Estimates from a network trained on simulations for possibly hypothetical materials (not calculations)

With ML-DFT (r2SCAN), we obtain for Hf2Mg4SiGeN8 [P1] an E of 211 GPa. Calculations on MgZnBeO3 [#9] with ML-r2SCAN+rVV10 shifted to the HSE06 gap yield a n(0) of 1.75. With ML-r2SCAN+rVV10, we obtain for KCaClBr2 [#63] an energy of cohesion of 3.85 eV per atom. With ML-DFT (r2SCAN), we obtain for Zr8Ge2C3N3 [#164] a C11 of 352 GPa.